Machine-learning estimates, not calculations

ML-estimated HSE06 run on Al2O3, Br substituting O and migrating via a O vacancy in charge state +1, θ-phase finished: hopping barrier for long-range diffusion = 4.37 eV
ML-HSE06 run on ZrSiO4 in I41/amd, migration of interstitial Al, zircon-type, charge +1 finished: migration barrier = 1.2 eV
estimated r2SCAN run on GeO2 in P3121, interstitial Fe with charge 0, α-quartz finished: migration energy = 0.41 eV
surrogate r2SCAN run on Ge, mobile interstitial Cl carrying total charge -1, diamond-cubic finished: migration barrier = 1.23 eV
ML-predicted r2SCAN run on ZnS in F-43m, interstitial Ti atom in charge state +4, zinc-blende finished: activation energy for migration = 1.85 eV
ML-predicted r2SCAN run on HfO2 in P21/c, B hopping via vacancies, monoclinic, on Hf's site, paired with a vacancy of Hf, charge -5 finished: migration barrier = 2.34 eV
estimated HSE06 run on TiO2, vacancy-mediated F_O (V_O partner) in charge state +3, rutile finished: migration energy = 0.95 eV
ML-HSE06 run on α-quartz SiO2, Cr(i), q = +3 finished: diffusion barrier = 0.52 eV
estimated r2SCAN run on CdTe in F-43m, C migration by the interstitial mechanism, zinc-blende, charge -2 finished: long-range migration barrier = 0.86 eV
surrogate r2SCAN run on MgO in Fm-3m, 0 state of Mg-site C with an adjacent Mg vacancy, rock-salt finished: activation energy for migration = 3.12 eV
ML-predicted r2SCAN run on Ni in Fm-3m, S_Ni–V_Ni complex, fcc finished: migration barrier = 1.11 eV
surrogate r2SCAN run on zinc-blende BAs, interstitial Mn atoms carrying total charge +2 finished: migration barrier = 1.81 eV